A fitted model's guesses for possibly hypothetical materials

I4/mcm CoSn2(100) on P63mc AlN(0001)A, fit 2 | ML-r²SCAN+rVV10 with HSE06 band edges (remark: this method failed a lab check) | electron Schottky barrier: 2.47 eV
BaF2 (111) surface in Fm-3m, cubic | ML-r²SCAN+rVV10 | ionization potential (IP): 7.70 eV
BeCdSi2N4 in Pmn21, orthorhombic, Si on the Be site (Si_Be) | ML-DD-RSH-CAM (remark: further charges may be stable) | donor level (0/+) above E_v: 4.15 eV
CuPd (110)/Al-terminated LiAlO2 (101) (γ-LiAlO2 structure) | ML-r²SCAN+rVV10 with HSE06 band edges | electron Schottky barrier: 3.56 eV
AlGaN2 (010) [wurtzite (10-10)] covered by GdTaO4 (001) | ML-r²SCAN+rVV10 (remark: this method failed a lab check) | interface separation energy: 1.83 J/m2
crystalline W3YC4 gate electrode on amorphous ZrO2, with 7 interfacial O atoms per nm² | ML-r²SCAN (remark: a learned potential made the glass) | unrelaxed work of adhesion: 3.12 J/m2
Ga3Rh6Ir (010) surface in P21/m, monoclinic | ML-RPBE | RPBE adsorption energy of CH3: 0.78 eV
HfSrS3 in I-42m, tetragonal, Hf vacancy hopping, ion charge: 2, path: the easiest | ML-HSE06 on a learned potential's paths | E_mig: 1.42 eV